formula, symmetry, case, theory, remark, result
amorphous Sn7Ge23As38Se32 (at.%), -, -, ML-r²SCAN+rVV10, a learned potential made the glass, ΔE_f -0.05 eV per atom
Fm-3m Au(100) contact to Pna21 BeSiN2(100), -, -, ML-r²SCAN+rVV10 with HSE06 band edges, this method failed a lab check, n-type Schottky barrier height 4.11 eV
Rb2TcPd3SeO9, P21/c, -, ML-r2SCAN meta-GGA, -, formation enthalpy -1.11 eV per atom
La2 O9 Si3, I-4, -, ML-r2SCAN meta-GGA, without LO-TO splitting, top zone-centre optical mode 1027 1/cm
PbTi4S8, R-3m, -, ML-r2SCAN meta-GGA, -, shear modulus 31.4 GPa
MnZrO3, R-3, "(10-17) surface, from the bulk band edges", ML-HSE06 hybrid DFT, -, E_vac − E_VBM 6.39 eV
magnesium niobium platinum antimonide (Mg2NbPt3Sb3), Cc, -, "ML-HSE06 with spin-orbit coupling where it matters, over all directions", -, electron band mass 0.52 m_e
TaN(110)–1L-GaTe interface, -, -, ML-r²SCAN+rVV10, -, unrelaxed work of separation W_sep 1.56 J m-2